Properties predicted by machine learning for possibly hypothetical materials:

Compound & Symmetry & System & Theory & Remark & Result \\
\hline
MgCa(O2)2 & P2_1/c & - & ML-HSEsol & - & predicted E_gap 5.49 eV \\
SiAs & Pbca & - & ML-r2SCAN & - & formation energy per atom -0.10 eV/atom \\
Si0.9Sc0.1O1.95 glass & - & - & ML-HSE06 & a learned potential made the glass & predicted band gap E_g including band-tail states 6.09 eV \\
Cs3HgCl5 & I4/mcm & (100)-oriented surface & ML-r2SCAN & - & valence band maximum below the vacuum level 5.84 eV \\
Te & C2/m & dilute Cu solute & ML-r²SCAN+rVV10 & - & E_sol relative to the pure solute element 0.29 eV \\
ZrPbS3 & Pnma & Pb and Zr on each other's sites, charge: 0 & ML-r²SCAN+rVV10 & - & swap energy ΔE_swap for two nearby atoms 1.98 eV \\
LaAg2Sb2 & I4/mmm & (211)-oriented surface & ML-r2SCAN & - & vacuum work function 3.92 eV \\
BePd in contact with diamond (111) & - & - & ML-r²SCAN with HSE06 band edges & this method failed a lab check & Φ_Bn 4.38 eV \\
Sr2PdGe & P2_1/m & - & ML-HSE06 & - & predicted E_gap 0.00 eV \\
β-Al0.75Ga1.25O3/β-Al0.25In0.25Ga1.5O3 interface, (−201) orientation, at the in-plane lattice constant of β-AlGaO3 & - & - & an ML model of a dielectric-dependent hybrid+SOC & this method failed a lab check & CBO (β-Al0.25In0.25Ga1.5O3 relative to β-Al0.75Ga1.25O3) -0.57 eV \\
Ga3ReO6 & R-3 & (0001)-oriented surface & ML-r2SCAN & - & valence band maximum below the vacuum level 4.81 eV \\
BaISn3 & I4mm & I and Sn on each other's sites, charge: 0 & ML-r2SCAN & - & swap energy ΔE_swap for two nearby atoms 1.16 eV \\
C10H24CdCl2Nb4S2 & P-1 & - & ML-r²SCAN and r²SCAN+rVV10 & - & static relative permittivity 5.26 \\
Cd2OSe & I-42d & - & ML-r2SCAN & - & optical permittivity ε_opt 7.48 \\
Zr4C2TeSe & P-6m2 & (0001) surface & ML-r2SCAN & - & E_surf 1.09 J m⁻² \\
MgPbSeS & Cc & Pb on the S site & ML-r²SCAN+rVV10 with HSE06 band edges & further charges may be stable & charge-state transition level (0/+) referenced to the VBM 1.27 eV \\